Values estimated by a neural network for known or invented materials (not simulated directly)

compound & theory & remark & W_sep [J m-2] \\
\hline
P63/mmc MoSe2 (0001) on Cmc21 Sr2Nb2O7 (010) & ML-r2SCAN+rVV10 & this method failed a lab check & 0.35 \\
Pm-3m RuAl(110) on Im-3m Nb(110) & ML-r2SCAN+rVV10 & this method failed a lab check & 5.08 \\
R-3m KDyS2 (0001) on P-3m1 ZrS2 (0001) & ML-r2SCAN+rVV10 & this method failed a lab check & 0.39 \\
P63mc CdSe (11-20) on F-43m GaSb (110) & ML-r2SCAN+rVV10 & this method failed a lab check & 0.80 \\
Fm-3m Pt (100) on P6422 TaSi2 (0001), lattice match 2 & ML-r2SCAN+rVV10 & this method failed a lab check & 5.64 \\
R-3 Mo3Te4(10-11) on I-4 Zr3Te(100) & ML-r2SCAN+rVV10 & this method failed a lab check & 2.07 \\
Cmc21 MoP2(010) on Pm-3m BaSnO3(100) & ML-r2SCAN+rVV10 & this method failed a lab check & 1.19 \\
R-3 CaSnO3 (0001) on P21/c La2SiO5 (10-1) & ML-r2SCAN+rVV10 & this method failed a lab check & 1.01 \\